Estimates for ideal, clean interfaces

{"compound": "Nb5Te4 (110) (I4/m)/Ag3Sn (001) (Pmmn) interface", "method": "ML-estimated r2SCAN+rVV10", "work of separation (WoS) [J m⁻²]": 0.85}
{"compound": "Co2FeAl (110) (Fm-3m)/Pb2ZrTiO6 (100) (I4mm) [perovskite (110)] interface", "method": "ML-estimated r2SCAN+rVV10", "remark": "this method failed a lab check: work of separation", "work of separation (WoS) [J m⁻²]": 1.78}
{"compound": "HfS3 (001) (P21/m)/Sr3GeO (100) (Pnma) interface", "method": "ML-estimated r2SCAN+rVV10", "work of separation (WoS) [J m⁻²]": 1.34}
{"compound": "Cu (100) (Fm-3m)/NbP (101) (I41md) interface", "method": "ML-estimated r2SCAN+rVV10", "work of separation (WoS) [J m⁻²]": 3.09}